compound & symmetry & method & result \\
\hline
K3H15C7S3N14O15 & Pc & ML-DFT (r2SCAN) & direction-averaged coefficient of linear thermal expansion (CLTE) at 300 K 25.6 ppm/K \\
CsAuC2 & P4/mmm & ML-DFT (r2SCAN) & direction-averaged coefficient of linear thermal expansion (CLTE) at 300 K 17.8 ppm/K \\
Ta4Ge & Pmn21 & ML-r2SCAN, quasi-harmonic to first order & mean linear thermal expansion coefficient at 300 K from r2SCAN 6.6 ppm/K \\
Nb5Ni4Pd & C2/m & ML-r2SCAN, quasi-harmonic to first order & mean linear thermal expansion coefficient at 300 K from r2SCAN 8.4 ppm/K \\
ordered Hg0.5Mg0.5Te & P-4m2 & ML-r2SCAN+rVV10, quasi-harmonic to first order & mean linear thermal expansion coefficient at 300 K from r2SCAN 4.4 ppm/K \\
Sr3Cr3SiO14 & I41/a & ML-r2SCAN, quasi-harmonic to first order & mean linear thermal expansion coefficient at 300 K from r2SCAN 11.9 ppm/K \\
In8Re3TcC4 & Cmmm & ML-r2SCAN, quasi-harmonic to first order & mean linear thermal expansion coefficient at 300 K from r2SCAN 9.8 ppm/K \\
GdNi3 & R-3m & ML-r2SCAN, quasi-harmonic to first order & mean linear thermal expansion coefficient at 300 K from r2SCAN 11.2 ppm/K \\